{"compound": "PdIrY2", "space_group": "Fm-3m, #225", "method": "ML-r2SCAN", "bulk modulus [GPa]": 120}
{"compound": "AgCuHfIn", "space_group": "F-43m, #216", "method": "ML-r2SCAN", "bulk modulus [GPa]": 126}
{"compound": "Mo16Fe12C19", "space_group": "R3m, #160", "method": "ML-r2SCAN", "bulk modulus [GPa]": 283}
{"compound": "Ca4Pd3Bi", "space_group": "Pmm2", "method": "ML-r2SCAN+rVV10", "bulk modulus [GPa]": 49}
{"compound": "HfGe2O6", "space_group": "P42/mnm, #136", "method": "ML-r2SCAN+U", "bulk modulus [GPa]": 241}
{"compound": "C10H14ClNO3", "space_group": "P21, #4", "method": "ML-r2SCAN+rVV10", "bulk modulus [GPa]": 13}
{"compound": "TePtFe2", "space_group": "Fm-3m, #225", "method": "ML-r2SCAN", "bulk modulus [GPa]": 111}
{"compound": "GdEu3O", "space_group": "Pm-3m, #221", "method": "ML-r2SCAN", "bulk modulus [GPa]": 37}
{"compound": "Pt3NiZn2Mn3O15", "space_group": "P21, #4", "method": "ML-r2SCAN+U", "bulk modulus [GPa]": 196}
{"compound": "DyNiAsN", "space_group": "R-3m", "method": "ML-r2SCAN", "bulk modulus [GPa]": 140}
{"compound": "LaSb4Pd4Pt2", "space_group": "P-6m2, #187", "method": "ML-r2SCAN", "bulk modulus [GPa]": 125}
{"compound": "Y2Zr4GeP3", "space_group": "P4mm", "method": "ML-r2SCAN", "bulk modulus [GPa]": 114}
{"compound": "OsSmSi3", "space_group": "I4mm, #107", "method": "ML-r2SCAN", "bulk modulus [GPa]": 136}
{"compound": "WHfFe", "space_group": "Imm2", "method": "ML-r2SCAN", "bulk modulus [GPa]": 190}
{"compound": "Rh8Pd3TlCa", "space_group": "P6/mmm, #191", "method": "ML-r2SCAN", "bulk modulus [GPa]": 174}
{"compound": "Mg3Sc4O9", "space_group": "P42nm, #102", "method": "ML-PBEsol", "bulk modulus [GPa]": 162}
{"compound": "W6CaO12", "space_group": "P-6c2, #188", "method": "ML-r2SCAN", "bulk modulus [GPa]": 140}
{"compound": "Co9Fe3Mn2Sc2Ge2", "space_group": "P-31m, #162", "method": "ML-r2SCAN", "bulk modulus [GPa]": 173}
{"compound": "Pt10Sn9Fe2Ti", "space_group": "Cm, #8", "method": "ML-r2SCAN", "bulk modulus [GPa]": 136}
{"compound": "CdBaSe2", "space_group": "Pmc21, #26", "method": "ML-r2SCAN", "bulk modulus [GPa]": 39}
{"compound": "GdAlCu", "space_group": "P-62m", "method": "ML-r2SCAN", "bulk modulus [GPa]": 84}
{"compound": "Rh8SnNi2TiMg8", "space_group": "I4/mmm, #139", "method": "ML-r2SCAN", "bulk modulus [GPa]": 134}
{"compound": "SnRh3Hf2", "space_group": "I-4m2, #119", "method": "ML-r2SCAN", "bulk modulus [GPa]": 189}
{"compound": "GaNbPt2", "space_group": "P-6, #174", "method": "ML-r2SCAN", "bulk modulus [GPa]": 217}